Estimates for ideal, clean interfaces

[surrogate r2SCAN+rVV10] body-centered tetragonal In(001)/rhombohedral ScCl₃(0001) interface (remark: this method failed a lab check: work of separation): separation work = 0.22 J/m2
[surrogate r2SCAN+rVV10] Fe(110) on Zr-ended Zr2SnC(0001) (211 MAX structure) (remark: this method has passed no lab check, and failed one on pairs that react): ideal work of separation (W_sep) = 4.4 J/m2
[surrogate r2SCAN+rVV10] P21/c MoO2(100) on P63mc MoN(11-20): separation work = 3.02 J/m2
[surrogate r2SCAN+rVV10] tetragonal TiAl(110)/hexagonal NbSi₂(0001) interface: separation work = 3.58 J/m2
[surrogate r2SCAN+rVV10] Ni(001)/BaWO₄(101) (remark: this method failed a lab check: a work of adhesion's change between two substrates): ideal work of separation (W_sep) = 0.85 J/m2
[surrogate r2SCAN+rVV10] Zr(0001)/baddeleyite-structured HfO₂(111) (remark: this method failed a lab check: a work of adhesion's change between two substrates): ideal work of separation (W_sep) = 2.12 J/m2
[surrogate r2SCAN+rVV10] R-3m NaYS2(0001) on Fm-3m K2PtCl6(110): separation work = 0.39 J/m2
[surrogate r2SCAN+rVV10] hexagonal Ti₅Si₃(101̄1)/orthorhombic Ti₃B₄(001) interface: separation work = 3.66 J/m2
[surrogate r2SCAN+rVV10] rhombohedral Ni₃C(011̄2)/monoclinic Gd₃BiO₃(001) interface (remark: this method failed a lab check: work of separation): separation work = 1.97 J/m2
[surrogate r2SCAN+rVV10] Fd-3m MgAl2O4(110) on Pnma LaInO3(001): separation work = 2.53 J/m2
[surrogate r2SCAN+rVV10] hexagonal AuSn(0001)/rhombohedral BiI₃(0001) interface (remark: this method failed a lab check: work of separation): separation work = 0.37 J/m2
[surrogate r2SCAN+rVV10] P63/mcm Y5Ge3(0001) on R-3m Bi2Te2S(0001) (remark: this method failed a lab check: work of separation): separation work = 1.92 J/m2
[surrogate r2SCAN+rVV10] orthorhombic NaAlF₄(010)/rhombohedral LaAlO₃(011̄2) interface: separation work = 0.88 J/m2
[surrogate r2SCAN+rVV10] orthorhombic IrSi(011)/orthorhombic CrB(010) interface: separation work = 3.91 J/m2
[surrogate r2SCAN+rVV10] hexagonal BaAg₅(101̄0)/hexagonal Li₃P(0001) interface (remark: this method failed a lab check: work of separation): separation work = 0.9 J/m2
[surrogate r2SCAN+rVV10] cubic ZrC(100)/trigonal SiO₂(011̄1) interface (remark: this method failed a lab check: work of separation): separation work = 1.86 J/m2